Estimates from a network trained on simulations for possibly hypothetical materials (not first-principles results)

Crystal & Functional & Remark & Young's modulus of elasticity [GPa] \\
\hline
amorphous BH (atomic ratio B:H = 80:20, 2.624 g/cc) & ML-r²SCAN+rVV10 & a learned potential made the glass & 461 \\